At the ML-r²SCAN+rVV10 level, Sc(0001) on top of AlF3(01−12) (remark: this method failed a lab check) shows a work of separation of 1.55 J/m².
At the ML-r²SCAN+rVV10 level, Bi(0001) on top of ZrN(110) (remark: this method failed a lab check) shows a work of separation of 1.35 J/m².
According to ML-r²SCAN+rVV10, Al3Sc(111) on top of rutile-structured SiO2(100) (remark: this method failed a lab check) has a work of separation of 0.32 J/m².
According to ML-r²SCAN+rVV10, Pb(111) on top of B-terminated Mo2B(001) (remark: this method failed a lab check) has a work of separation of 1.58 J/m².